Surrogate-model predictions for materials that may not exist (not calculations)

amorphous Te0.7Ge0.25Se0.05 / ML-r2SCAN with HSE06's shift (remark: a learned potential made the glass; this method failed a lab check) / predicted Tauc gap 0.62 eV